Machine-learned estimates follow: all values approximate what the named method would give, and none is a calculation or measurement. Some random noise has been added.

In the estimated HSE06 description of Fe_i–As_Ge in zinc-blende Si0.5Ge0.5 (ordered alloy structure), the E_b (neutral pair from neutral constituents, positive if bound) is 0.45 eV.
For CuAu(101)/B-ended NbB$_{2}$(0001) with 5.0 H atoms per square nanometre between film and substrate (remark: this method has passed no lab check, and failed one on pairs that react), the estimated r2SCAN+rVV10 work of adhesion (energy per area to part the interface into relaxed surfaces, leaving the impurity where the energy is lower) is 1.7 J m-2.
Based on estimated HSE06, the complex binding energy (neutral pair from neutral constituents, isolated defects minus complex) for Br on As's site next to Zr on Ga's site in zinc-blende GaAs (F-43m) is estimated at 0.32 eV.
With estimated HSE06, the trap binding energy (last interstitial only, all species neutral, positive if trapped) for interstitial Nb trapped by a complex of one vacancy and one In on adjoining lattice sites in silicon-I is 2.55 eV.
The predicted E_bind (positive = bound) for neutral pair from neutral constituents for the Scᵢ-Nᵢ associate in zinc-blende GaSb, using estimated HSE06, is 2.6 eV.
Result for a Bi-for-Ge substitution paired with Nb at an interstitial site in zincblende SiGe (F4̄3m, an ordered alloy), estimated HSE06 level, pairing energy (energy released on pairing) for neutral defects: about 0.5 eV.
If you need the pair dissociation energy (energy needed to split the neutral pair into isolated neutral defects) for the nearest-neighbour pair of Mn on the Mo sublattice and an adsorbed S atom in single-layer MoSe$_{2}$, estimated HSE06 gives 0.8 eV.
Going by estimated r²SCAN, the best-site segregation energy for an interface between Hf$_{3}$Ge$_{2}$ (U3Si2 type) and Si(001) containing Ta at an interstitial site (remark: an idealized interface) should be -2.6 eV.
If you need the bulk-to-interface segregation energy for a single As atom replacing Si at the interface that Si(001) forms with NbCrN (remark: an idealized interface), estimated r²SCAN gives -0.9 eV.
As for the tungsten interstitial paired with the cobalt interstitial in CuAu-type InGaAs$_2$ (an ordered alloy), the binding energy E$_b$ (energy released on pairing) for neutral pair from neutral constituents with estimated HSE06 comes out at about 1.4 eV.
With exchange and correlation described by estimated r²SCAN, the segregation energy (best interface site versus semiconductor bulk, negative values favour pile-up) for an interface between Ti and Si(001) containing substitutional S on the Si site (remark: an idealized interface) is -2.36 eV.
Estimated r2SCAN+rVV10 predicts the relaxed interfacial work of separation for a layer of Pb(001) on a substrate of Sn-ended Zr$_{2}$SnC(0001) with Mg impurities at 9.5e14 cm⁻² sandwiched between them (remark: this method has passed no lab check, and failed one on pairs that react) to be about 1.2 J m-2.
The table lists the estimated HSE06 pair binding strength (energy by which the neutral pair lies below its separate neutral constituents) for La on the Mo sublattice and an extra C atom on the monolayer in adjacent positions in the single-layer MoS$_{2}$ lattice as 0.9 eV.
For a system consisting of Ge-site Cd complexed with interstitial Al (Cd_Ge–Al_i) in zinc-blende Si0.5Ge0.5 (atomically ordered alloy), the estimated HSE06 complex binding energy (neutral pair from neutral constituents, positive means attraction) is about 2.29 eV.
For the relaxed separation work for Cu(001)/TiC(110) with 7.6e14 atoms/cm² of H between film and substrate (remark: not checked against measurements), the estimated r²SCAN value is 1.95 J m-2.
Note that the estimated HSE06 interstitial-to-cluster binding energy for the Fe interstitial attached to a vacancy with three Be on neighbouring lattice sites in diamond cubic Si (Fd-3m) (remark: all defects neutral) is 2.2 eV.
Evaluating the interfacial work of separation (both surfaces relaxed, impurity retained by the one that binds it more strongly) for Au(111)/MgWO$_{4}$(010) with F at a dose of 1.0e15 cm^-2 between film and substrate (remark: not checked against measurements) with estimated r²SCAN gives 0.7 J m-2.
Within estimated r²SCAN, the relaxed separation work (lower of the values for leaving the impurity on the film or on the substrate) for Ir(111) in contact with CeO$_{2}$(111) across an interface containing 13.5 atoms of Cl per square nanometre (remark: not checked against measurements) comes to 0.03 J m-2.
